Calculated results with some random noise added

alpha-quartz SiO2 (P3221), As_Si substitutional defect directly beside N occupying one O site
functional: approximate HSE06
binding energy evaluated at the valence band's top: -0.38 eV

diamond cubic Si (Fd-3m), Se on the Si sublattice directly beside a single B atom replacing Si
functional: approximate HSE06
binding energy when E_F lies at mid-gap: 0.33 eV

α-Al2O3 (R-3c), Cl on the O site paired with a V_Al vacancy
functional: approximate HSE06
remark: Cl_O–v_Al can rearrange into a lower defect; v_Al can rearrange into a lower defect
charge-conserving binding energy for Cl_O(+1) + v_Al(-2) → Cl_O–v_Al(-1): 2.94 eV

m-HfO2, N on O's site next to a vacancy of O
functional: approximate HSE06
remark: the host may rearrange around N_O–v_O(+7); N_O–v_O(+7) may not be converged; N_O(+5) may not be converged
charge-conserving binding energy for N_O(+5) + v_O(+2) → N_O–v_O(+7): -1.36 eV

zinc-blende AlAs (F-43m), empty Al lattice site adjacent to a vacancy on the As sublattice
functional: approximate HSE06
remark: v_Al can rearrange into a lower defect
binding energy (positive if they attract) (Fermi level at the conduction band's bottom): 0.79 eV

bixbyite In2O3, V_O-V_O complex
functional: approximate HSE06
binding energy (positive if they attract) (Fermi level at mid-gap): -1.06 eV

BN (F-43m), one Be atom in place of a host B atom immediately neighbouring one Mg atom in place of a host B atom
functional: approximate HSE06
fixed-charge binding energy (q = -1): 0.53 eV

wurtzite ZnO, Cl_O-Cl_O complex
functional: approximate HSE06
neutral-state association energy: -0.13 eV

wurtzite GaN (P63mc), complex of a vacant gallium site and an extra, interstitial hydrogen atom
functional: approximate HSE06
binding energy (positive if they attract) (between neutral defects): 5 eV

cubic Y2O3 (Ia-3), Si_Y-Zr_Y complex
functional: approximate HSE06
neutral-state association energy: 1.47 eV

HfZrO4 (Pc), N on O's site next to a vacancy of O, an ordered alloy
functional: approximate HSE06
remark: a level of N_O–v_O may be missing
defect-pair binding energy for N_O(-1) + v_O(0) → N_O–v_O(-1): -0.03 eV

β-Ga2O3, O_i defect immediately neighbouring Sn at a site normally held by Ga
functional: approximate HSE06
binding energy (positive if they attract) (between neutral defects): 1.21 eV